Estimates for ideal, clean interfaces

| Crystal | Functional | Remark | Work of separation per unit area [J m⁻²] |
|---|---|---|---|
| film of Cu(100) [Fm-3m] on VFeSb(110) [F-43m] | estimated r2SCAN+rVV10 | this method failed a lab check: work of separation | 2.9 |
| film of Pm(0001) [P63/mmc] on KF(100) [Fm-3m] | estimated r2SCAN+rVV10 | this method failed a lab check: work of separation | 0.44 |
| film of Zr5Al3C(10-10) [P63/mcm] on LaInO3(100) [Pnma] | estimated r2SCAN+rVV10 | this method failed a lab check: work of separation | 3.17 |
| film of V(100) [Im-3m] on SrCaGe(100) [Pnma] | estimated r2SCAN+rVV10 | this method failed a lab check: work of separation | 1.34 |
| film of ScNbO4(010) [P2/c] on AlGaN2(010) [Pmc21] [wurtzite (10-10)] | estimated r2SCAN+rVV10 | - | 1.92 |
| film of Ba2NF(10-14) [R-3m] on BaH2(100) [Pnma] | estimated r2SCAN+rVV10 | - | 0.7 |
| film of Nb2Se(001) [C2/m] on La2O2Se(0001) [P-3m1] | estimated r2SCAN+rVV10 | this method failed a lab check: work of separation | 0.95 |
| film of Pt2Si(100) [I4/mmm] on ScPt(111) [Pm-3m] | estimated r2SCAN+rVV10 | - | 3.16 |
| film of MgF2(100) [P42/mnm] on Ca2Si(100) [Pnma] | estimated r2SCAN+rVV10 | - | 0.64 |
| Pm-3m NdB6(111) on P63/mmc LiNbO2(0001) | estimated r2SCAN+rVV10 | this method failed a lab check: work of separation | 1.16 |
| film of AlP(100) [F-43m] on KI(100) [Fm-3m] | estimated r2SCAN+rVV10 | - | 0.46 |
| film of Sc3InN(111) [Pm-3m] on Zr2N2S(0001) [P63/mmc] | estimated r2SCAN+rVV10 | this method failed a lab check: work of separation | 2.55 |
| film of HfTe5(010) [Cmcm] on Ti4O5(100) [I4/m] | estimated r2SCAN+rVV10 | - | 1.21 |
| film of Cu(110) [Fm-3m] on LaH2(111) [Fm-3m] | estimated r2SCAN+rVV10 | - | 2.2 |
| Pnma IrSi(010) on P-62m Pd2Si(0001) | estimated r2SCAN+rVV10 | - | 3.15 |
| Pnma Co2Si(100) on Fd-3m Gd2Ti2O7(100) | estimated r2SCAN+rVV10 | this method failed a lab check: work of separation | 1.5 |